Surrogate-model predictions

Calculations on the Ag₂BaS₂(0001)/SrCO₃(101) interface with ML-predicted r²SCAN+rVV10 yield a work of separation of 0.47 J/m².

With ML-predicted r²SCAN+rVV10, we obtain for the PdTe(0001)/NiMnSb(111) interface a work of separation of 2.99 J/m².

With ML-predicted r²SCAN+rVV10, we obtain for TiO₂(110) (brookite structure) with a Ce(111) overlayer (remark: this method failed a lab check: a work of adhesion's change between two substrates) a work of separation of 2.57 J/m².

Calculations on the VN(100)/Zr₂Si(211) interface with ML-predicted r²SCAN+rVV10 yield a work of separation of 3.03 J/m².

With ML-predicted r²SCAN+rVV10, we obtain for Ta-terminated Ta₂B(001) (CuAl2 type) with a Pt(111) overlayer (remark: this method has passed no lab check, and failed one on pairs that react) a work of separation of 6.01 J/m².

Calculations on Cmcm SrSn(010) on I4/mmm TiAl3(101) with ML-predicted r²SCAN+rVV10 yield a work of separation of 1.11 J/m².

With ML-predicted r²SCAN+rVV10, we obtain for Fd-3m PrPt2(100) on R-3m NaScO2(0001) (remark: this method failed a lab check: work of separation) a work of separation of 1.41 J/m².

Calculations on the Pb(100)/MgWO₄(110) interface with ML-predicted r²SCAN+rVV10 (remark: this method failed a lab check: work of separation) yield a work of separation of 0.39 J/m².

Calculations on R-3m KPrO2(10-14) on Immm CsS(010) with ML-predicted r²SCAN+rVV10 yield a work of separation of 0.29 J/m².

Calculations on the Ni₃Si(110)/BaSe(100) interface with ML-predicted r²SCAN+rVV10 (remark: this method failed a lab check: work of separation) yield a work of separation of 1.49 J/m².

With ML-predicted r²SCAN+rVV10, we obtain for the Cu₃Sn(001)/TiTc(100) interface a work of separation of 3.33 J/m².

With ML-predicted r²SCAN+rVV10, we obtain for the Hf₂Ge(112)/Ca₂Pt₃O₈(0001) interface (remark: this method failed a lab check: work of separation) a work of separation of 4.12 J/m².

With ML-predicted r²SCAN+rVV10, we obtain for I-42d SiO2(110) on P21/c LaVO4(001) a work of separation of 2.04 J/m².

With ML-predicted r²SCAN+rVV10, we obtain for the Ir₂P(100)/hexagonal NbN(101̄0) interface a work of separation of 3.38 J/m².

Calculations on TiC(110) (rock salt type) with a CuAu(101) overlayer with ML-predicted r²SCAN+rVV10 (remark: this method has passed no lab check, and failed one on pairs that react) yield a work of separation of 3.14 J/m².

With ML-predicted r²SCAN+rVV10, we obtain for the TiTc(110)/InTe(100) interface a work of separation of 2.23 J/m².

With ML-predicted r²SCAN+rVV10, we obtain for Fm-3m TbTe(100) on Pm-3m TmTl(111) a work of separation of 1.27 J/m².

With ML-predicted r²SCAN+rVV10, we obtain for the Er(0001)/body-centered cubic W(110) interface a work of separation of 3.72 J/m².

Calculations on Cr(110) on LaGaO3(010) (orthorhombic perovskite structure) with ML-predicted r²SCAN+rVV10 (remark: this method failed a lab check: a work of adhesion's change between two substrates) yield a work of separation of 2.99 J/m².

With ML-predicted r²SCAN+rVV10, we obtain for the Pd(100)/Ga₂Te₅(100) interface (remark: this method failed a lab check: work of separation) a work of separation of 2.49 J/m².

Calculations on the Ti₅Si₃(0001)/YH₂(111) interface with ML-predicted r²SCAN+rVV10 yield a work of separation of 2.01 J/m².

Calculations on the Mo₂GaC(0001)/Ru(101̄0) interface with ML-predicted r²SCAN+rVV10 yield a work of separation of 5.85 J/m².

With ML-predicted r²SCAN+rVV10, we obtain for the Sr₃P₂O₈(0001)/BaSi₂O₅(100) interface a work of separation of 0.83 J/m².

Calculations on the V₂B₃(010)/Ag₃PO₄(100) interface with ML-predicted r²SCAN+rVV10 (remark: this method failed a lab check: work of separation) yield a work of separation of 3.18 J/m².